Surrogate-model predictions for real and hypothetical materials (not first-principles results):

At the ML-HSE06 with spin-orbit coupling level, EuCo2Pt3Sn2Bi in #44 shows an estimated band gap Eg of 0.0 eV.
At the ML-DD-RSH-CAM with spin-orbit coupling level, lithium silver gallium oxide (LiAgGa2O4) in #82 shows an estimated band gap Eg of 4.0 eV.
According to ML-HSE06, strontium zirconium telluride (SrZrTe4) in #63 has an estimated band gap Eg of 0.0 eV.
At the ML-HSE06 level, AlGeSbO6 in #102 shows an estimated band gap Eg of 4.0 eV.
According to ML-HSE06, RbMgF3 in P63/mmc has an estimated band gap Eg of 9.3 eV.
At the ML-HSE06 level, Cs5CI4 in #21 shows an estimated band gap Eg of 3.4 eV.
At the ML-HSE06 level, Re4H14O6V2Ge in #14 shows an estimated band gap Eg of 2.5 eV.
According to ML-PBE0, thallium magnesium cadmium fluoride (Tl3Mg2CdF9) in #95 has an estimated band gap Eg of 5.9 eV.
According to ML-HSE06, lead mercury fluoride (PbHg2F6) in #64 has an estimated band gap Eg of 3.0 eV.
According to ML-QSGW, Li5NIBr in Imm2 has an estimated band gap Eg of 5.0 eV.
According to ML-G0W0 with spin-orbit coupling, platinum cerium zirconium sulfide (Pt5Ce4ZrS20) in #12 has an estimated band gap Eg of 1.5 eV.
At the ML-HSE06 level, magnesium titanium oxide (Mg2Ti3O8) in #212 shows an estimated band gap Eg of 4.9 eV.